Values estimated by a neural network.

When the ScNiSi–boron arsenide (001) interface is calculated with ML-r2SCAN with HSE06 band edges (remark: this method failed a lab check), the electron barrier is 1.15 eV.

We ran ML-r2SCAN meta-GGA on HfMg₃(30-31) surface (P6₃/mmc, No. 194) and found that its surface energy is 1.10 J/m2.

We ran ML-r2SCAN+rVV10 with HSE06 band edges on TiAlN₂(001) [rock salt (100)] deposited on rubidium bromide (110) (remark: this method failed a lab check) and found that its electron barrier is 0.37 eV.

When a two-layer RhGeTe slab is calculated with ML-r2SCAN+rVV10 (remark: this method failed a lab check), the work of separation is 0.512 J/m².